{"compound": "VO(NbO4)", "space_group": "C2/m", "method": "ML-r2SCAN+rVV10", "electron band mass [m_e]": 1.00}
{"compound": "SrCa2MgF8", "space_group": "Pmmm", "method": "ML-DFT-r2SCAN", "electron band mass [m_e]": 0.58}
{"compound": "olivine-type Mg2GeS4", "method": "ML-r2SCAN+rVV10", "electron band mass [m_e]": 0.67}
{"compound": "Cs3Sc7S12", "space_group": "P31m", "method": "ML-DFT-r2SCAN", "electron band mass [m_e]": 0.83}